Surrogate-model predictions

[estimated r²SCAN+rVV10] Im-3m Na(100) on Fm-3m Co2MnGa(110): ideal work of separation = 1.27 J/m^2
[estimated r²SCAN+rVV10] P63/mmc Nb2GaC(0001) on Fm-3m Ir(100): ideal work of separation = 6.97 J/m^2
[estimated r²SCAN+rVV10] I-42m Cu2CdSnTe4(101) on F-43m ZnS(110): ideal work of separation = 0.42 J/m^2
[estimated r²SCAN+rVV10] cubic LuMg(100)/cubic LaN(100) junction (remark: this method failed a lab check: work of separation): ideal work of separation = 2.7 J/m^2
[estimated r²SCAN+rVV10] tetragonal Ti₄O₅(101)/cubic NiMnSb(110) junction: ideal work of separation = 2.61 J/m^2
[estimated r²SCAN+rVV10] Fm-3m Ca(111) on Pm-3m ScAl3(110): ideal work of separation = 1.63 J/m^2
[estimated r²SCAN+rVV10] tetragonal Zr₃Ge(100)/rhombohedral La₄Ti₃O₁₂(10-14) junction (remark: this method failed a lab check: work of separation): ideal work of separation = 2.27 J/m^2
[estimated r²SCAN+rVV10] I-42d CuGaS2(101) on P-3m1 SnS2(0001): ideal work of separation = 0.3 J/m^2
[estimated r²SCAN+rVV10] hexagonal WC(10-10)/hexagonal ZrNi₃(10-10) junction: ideal work of separation = 4.95 J/m^2
[estimated r²SCAN+rVV10] F-43m BeS(110) on I-42m Zr3GeO8(001): ideal work of separation = 1.12 J/m^2
[estimated r²SCAN+rVV10] P-6m2 WN(10-10) on I-42d CuInSe2(110) (remark: this method failed a lab check: work of separation): ideal work of separation = 0.41 J/m^2
[estimated r²SCAN+rVV10] tetragonal SmSF(001)/cubic Cu₃TaS₄(100) junction: ideal work of separation = 0.76 J/m^2
[estimated r²SCAN+rVV10] cubic TmMg(110)/hexagonal MgB₂(10-11) junction: ideal work of separation = 2.52 J/m^2
[estimated r²SCAN+rVV10] hexagonal Mg(0001)/cubic Co(111) junction: ideal work of separation = 2.72 J/m^2
[estimated r²SCAN+rVV10] Al-terminated LiAlO₂(101) with an Au(001) overlayer (remark: this method failed a lab check: a work of adhesion's change between two substrates): ideal work of separation = 0.94 J/m^2
[estimated r²SCAN+rVV10] cubic MgIn₂S₄(100)/cubic MnSe(100) junction: ideal work of separation = 0.72 J/m^2